Estimates for ideal, clean interfaces

Q: What does ML-r2SCAN+rVV10 give for Pnnm CuSe2(001) on Pnma NiSi(011)?
A: The work of interfacial separation is 1.93 J/m².

Task: estimate the ML-r2SCAN+rVV10 result for Zr2N2S(0001) [P63/mmc] deposited on Ag2GeS3(100) [Cmc21].
Answer: work of interfacial separation 0.55 J/m²

Task: estimate the ML-r2SCAN+rVV10 result for TiTc(100) [Pm-3m] deposited on Ag3Sn(001) [Pmmn].
Answer: work of interfacial separation 3.41 J/m²

Task: estimate the ML-r2SCAN+rVV10 result for WO3(001) [P4/nmm] deposited on Cu2HgGeS4(001) [I-42m].
Answer: work of interfacial separation 0.46 J/m²

Task: estimate the ML-r2SCAN+rVV10 result for Ta2Si(112) [I4/mcm] deposited on ZrS3(001) [P21/m] (remark: this method failed a lab check: work of separation).
Answer: work of interfacial separation 3.09 J/m²

Q: What does ML-r2SCAN+rVV10 give for Ag3Sn(001) [Pmmn] deposited on VB(010) [Cmcm]?
A: The work of interfacial separation is 3.03 J/m².

Q: What does ML-r2SCAN+rVV10 give for Fd-3m ZrW2(110) on Im-3m Ta(110)?
A: The work of interfacial separation is 4.93 J/m².

Task: estimate the ML-r2SCAN+rVV10 result for IrO2(110) [P42/mnm] deposited on CoPt(100) [P4/mmm].
Answer: work of interfacial separation 2.75 J/m²